Surrogate-model predictions

At the ML-HSE06 level, a Li atom at an interstitial site beside an O vacancy in monoclinic HfO2 (P21/c) shows a binding energy (positive if they attract) (v_O(-1) + Li_i(0) → v_O–Li_i(-1)) of 1.51 eV. According to estimated r2SCAN, Nb_Si–V_Si pair carrying total charge +2 in SiC (3C) has a migration barrier of 6 eV.